Compound & Symmetry & Theory & Hole eff. mass [m_e] \\
\hline
CeI2Cl & Immm & ML-r²SCAN+rVV10 & 19.5 \\